Surrogate-model predictions

With ML-r²SCAN+rVV10, we obtain for a film of I4/mmm NbGa$_3$(112) on Pna2$_1$ ZnGeN$_2$(010) (remark: this method failed a lab check: work of separation) a W$_{sep}$ of 2.22 J m-2.
Calculations on Pm-3m LuMg(110) on P63/mmc Mg(10-10) with ML-r²SCAN+rVV10 yield a W$_{sep}$ of 1.8 J m-2.
With ML-r²SCAN+rVV10, we obtain for a film of P6$_3$/mmc Os(0001) on C2/c Bi$_2$Se$_3$O$_{10}$(110) (remark: this method failed a lab check: work of separation) a W$_{sep}$ of 1.3 J m-2.
Calculations on a film of P6$_3$/mmc C(0001) on P$\bar{6}$m2 ZrTe(11$\bar{2}$0) with ML-r²SCAN+rVV10 yield a W$_{sep}$ of 0.36 J m-2.